# Output of a DFT surrogate

ML-r2SCAN predicts that Li5ICl4 (R-3m, no. 166) has an elastic shear modulus of 18.9 GPa.
ML-r2SCAN+rVV10 predicts that CaLa3S4 (Pmma, no. 51) has an elastic shear modulus of 43.3 GPa.